Ge₂₂Ag₁₁Te₆₇ glass was studied in ML-r²SCAN+rVV10 (remark: a learned potential made the glass), where its formation energy equals 0.1 eV/atom.